However they are worded, all statements below give machine-learned estimates of the named method's results, not calculations or measurements. Some random noise has been added.

The short answer is that the surrogate HSE06 neutral complex binding energy for interstitial Ta directly beside an interstitial N atom in litharge-type SnO is 1.99 eV.
For the segregation energy (dopant energy at the best interface site minus that inside the semiconductor) of Ga at a site normally held by Ge at the ScCu2Ga/Ge(001) interface (remark: an idealized interface), surrogate r2SCAN yields about -0.7 eV.
For the relaxed film-substrate work of separation for Pt(111) deposited over an amount of Ti equivalent to 3/4 ML on In2O3(11-20) (corundum structure) (remark: not checked against measurements), the surrogate r2SCAN value is 4.10 J/m2.
For the pair binding strength (energy by which the neutral pair lies below its separate neutral constituents) of a pair of adjacent defects in zinc-blende GaSb comprising the Se-on-Sb substitution and a single Sr atom replacing Ga, surrogate HSE06 yields 2.1 eV.
Within the surrogate HSE06 approximation, the sequential binding energy (energy with which the preformed neutral cluster holds one further neutral interstitial) for a single Mo interstitial trapped by a vacancy whose nearest neighbours include four C in germanium takes the value 4.1 eV.
The pairing energy (isolated neutral defects minus neutral pair, positive if bound) that surrogate HSE06 assigns to an interstitial Cl atom with a single Nb interstitial as its nearest neighbour in TiO2 (I41/amd) is 3.48 eV.
The surrogate r2SCAN+rVV10 result for the relaxed work of adhesion of K(110)/molybdenum disilicide-type WSi2(001) with 8.9 atoms/nm² of Cr between film and substrate (remark: this method has passed no lab check, and failed one on pairs that react) is about 1.25 J/m².
